README: all listed values are machine-learned estimates of what the stated method would give and should not be cited as calculations or measurements. Some random noise has been added.

Modelling the interface between Ru(0001) and Ti-terminated PbTiO3(100) containing an amount of F equivalent to 0.55 ML (remark: this method failed a lab check: a work of adhesion's change between two substrates) with surrogate r2SCAN+rVV10, one finds that the relaxed interfacial work of separation is 1.3 J m-2.
Here the impurity-modified work of separation for Rh(001) on tetragonal zirconia-type HfO2(001) with a sheet density of 6.3e14 N atoms per cm² between them (remark: not checked against measurements) is given by surrogate r²SCAN as about 0.4 J m-2.
Q: What is the surrogate r2SCAN+rVV10 relaxed adhesion energy (work per area to split the interface, minimized over which surface keeps the impurity) for a layer of Ta(110) on a substrate of BeO(11-20) with 13.1 Cr atoms per square nanometre sandwiched between them (remark: this method failed a lab check: a work of adhesion's change between two substrates)? A: 1.8 J m-2.
We consider the NiAl(110)/K-terminated KMgF3(001) interface after the addition of C at a dose of 5.3e14 cm^-2 (remark: this method failed a lab check: a work of adhesion's change between two substrates), for which the surrogate r2SCAN+rVV10 relaxed work of separation (impurity left on the energetically preferred surface) is about 0.5 J m-2.
The surrogate r2SCAN+rVV10 number for the impurity-modified work of separation of an interface holding 9.0 atoms of Si per square nanometre between Re(0001) and WO3(010) (remark: this method failed a lab check: a work of adhesion's change between two substrates) is 1.1 J m-2.
